Crystal	Space group	Theory	Bulk modulus (K) [GPa]
monoclinic SrPd(SeO4)2	C2/m, #12	ML-r2SCAN meta-GGA	35